Crystal	Symmetry	System	Theory	Remark	Result
In(101) on Al2SiO5(101) (andalusite structure)	-	-	ML-r²SCAN+rVV10	this method failed a lab check	W_sep 0.45 J/m²
rhombohedral Bi2TeS2	R3m, No. 160	F substituting for Te (F_Te)	ML-r²SCAN+rVV10 with HSE06 band edges	further charges may be stable	donor level (0/1+) above Ev 1.16 eV
SrGeF6(01-12) [R-3m] with a WC-type MoP(0001) overlayer	-	-	ML-r²SCAN+rVV10 with HSE06 band edges	this method failed a lab check	n-type SBH 1.61 eV
monoclinic AgSbTeO2F6	P2_1/c, No. 14	-	ML-r2SCAN	-	effective hole mass 15.2 m₀
cubic GaAs (gallium monoarsenide)	F-43m, No. 216	Mg substituting for Ga (Mg_Ga), in the growth that favours it most	ML-r²SCAN with HSE06 band edges	further charges may be stable	E_form (EF at midgap) 0.33 eV
TiRe contact to InAlAs2(110)	-	-	ML-r²SCAN with HSE06 band edges	this method failed a lab check	n-type SBH 0.40 eV
triclinic Zn2TaS2Br4	P-1, No. 2	-	ML-r²SCAN+rVV10	-	average electron effective mass 2.77 m₀
trigonal CoKFr2H6	P-3m1, No. 164	-	ML-HSE06	-	estimated band gap Eg 4.03 eV
amorphous Zr76As24 oxide	-	-	ML-r²SCAN+rVV10	a learned potential made the glass	formation energy -3.16 eV/atom
triclinic NiCdMg3Ca2S7	P1, No. 1	at 300 K	ML-r²SCAN+rVV10	-	κ_lat without phonon-isotope scattering 1.94 W m-1 K-1
tetragonal Sn (elemental tin)	I4_1/amd, No. 141	dilute Bi impurity	ML-r2SCAN	-	solution enthalpy referenced to the pure solute element 0.23 eV
monoclinic Nd16C2O23	Cm, No. 8	vacancy-mediated O self-diffusion, ion charge: 2, path: the easiest	ML-HSE06 on a learned potential's paths	-	migration energy 0.75 eV
CoSiF6	R-3	-	ML-PBEsol+U	-	ε∞ 2.22
rhombohedral ZnCo3Ge4	R-3m, No. 166	-	ML-r2SCAN	-	heat of formation -0.01 eV/atom
melt-quenched amorphous Si0.52La0.4Sc0.08O1.091N0.446	-	-	ML-HSE06	a learned potential made the glass	estimated Eg including tail states 4.27 eV
orthorhombic Co3FeGaAl3	Amm2, No. 38	-	ML-r2SCAN	-	plasma frequency ωp 2.83 eV
orthorhombic Y4La2Te9	Cmmm, No. 65	(131)-oriented surface	ML-r2SCAN	-	surface energy γ 0.46 J/m²
monoclinic Ag2ZnMg3Te5S	C2/c, No. 15	-	ML-r²SCAN+rVV10	-	static dielectric constant ε0 10.6
bilayer ZrTe	-	-	ML-r²SCAN+rVV10	this method failed a lab check	work of separation W_sep 0.493 J/m²
CoPb gate electrode on a-Al2O3, with 2 interfacial O atoms per nm²	-	-	ML-r2SCAN	a learned potential made the glass	unrelaxed Wad 0.86 J/m²
Pnma Ni2Si(001) on P42/mnm TiO2(101), fit 2	-	-	ML-r²SCAN+rVV10	this method failed a lab check	W_sep 1.69 J/m²
tetragonal W2Cs7O8	I4/mmm, No. 139	-	ML-HSE06	-	estimated band gap Eg 0.59 eV
single-layer α-In2Se3 (tetrahedral In down)/ZrN(100)	-	-	ML-r²SCAN+rVV10	-	work per unit area to rigidly separate the interface 1.58 J/m²
rhombohedral BaLi2Se2	R-3m, No. 166	-	ML-r²SCAN+rVV10	-	incompressibility 36.5 GPa